Surrogate-model predictions for materials that may not exist (not first-principles results)

With ML-r2SCAN+rVV10, we obtain for rhombohedral AuYO2 in R-3m a compression modulus of 128 GPa.
Calculations on monoclinic B12H17SP in P2_1 with ML-r2SCAN+rVV10 yield a compression modulus of 10 GPa.
With ML-r2SCAN meta-GGA, we obtain for orthorhombic Nb2Cr2C3 in Cmcm a compression modulus of 228 GPa.
With ML-r2SCAN meta-GGA, we obtain for orthorhombic SrLaIr2Ga2 in Pmm2 a compression modulus of 79 GPa.
Calculations on triclinic La4SiGeC2N4O8 in P-1 with ML-r2SCAN meta-GGA yield a compression modulus of 101 GPa.
With ML-r2SCAN+rVV10, we obtain for orthorhombic In2Bi2AsS4 in Cmmm a compression modulus of 61 GPa.
With ML-r2SCAN meta-GGA, we obtain for ZrAl10FeCoSn in I4/mmm a compression modulus of 105 GPa.
With ML-r2SCAN meta-GGA, we obtain for Cr3GeB4 in Pmmm a compression modulus of 190 GPa.
Calculations on orthorhombic Cs3PO4 in Pnma with ML-r2SCAN meta-GGA yield a compression modulus of 31 GPa.
With ML-DFT (PBEsol), we obtain for La3Y3TaNbN8 in C2/m a compression modulus of 185 GPa.
Calculations on triclinic Mg2Mn5O10 in P-1 with ML-r2SCAN+U yield a compression modulus of 130 GPa.
Calculations on orthorhombic Cu8B3Pd4Ru in Cmm2 with ML-r2SCAN meta-GGA yield a compression modulus of 188 GPa.
With ML-r2SCAN meta-GGA, we obtain for Zr35N36 in P-6m2 a compression modulus of 255 GPa.
Calculations on N4C4Bi in R-3m with ML-r2SCAN meta-GGA yield a compression modulus of 16 GPa.
Calculations on trigonal CaZnPd2Ge2 in P-3m1 with ML-r2SCAN meta-GGA yield a compression modulus of 88 GPa.
Calculations on monoclinic Rb4Ag5PAu2Cl16 in Pm with ML-r2SCAN+rVV10 yield a compression modulus of 22 GPa.